Estimated by a model fitted to DFT

1. 4H-carborundum, Be_Si–N_i pair: ML-predicted HSE binding energy (positive if they attract) (Fermi level at the conduction band's bottom) -0.14 eV
2. monoclinic hafnium dioxide, Lu_Hf–Te_O pair: estimated HSE (remark: shallow levels aren't counted) transition level above valence band (+7/+5) 0.55 eV